Output of a DFT surrogate (not simulated directly).

We ran ML-r²SCAN on Ir₂TaYSb₂ (space group Pmm2, orthorhombic) and found that its estimated minimum vertical gap between the valence and conduction bands is 1.23 eV.

When Sc2Cr3Zn2 (space group C2/m) is calculated with ML-r²SCAN, the hyperbolic window width is 0.000 eV.

We ran ML-r2SCAN shifted to the HSE06 gap on GaNaSrF₆ (space group P3̄1c, trigonal) and found that its Vd is 106.

We ran ML-r²SCAN on HgFe12 (space group C2) and found that its transverse speed of sound is 2.40 km s⁻¹.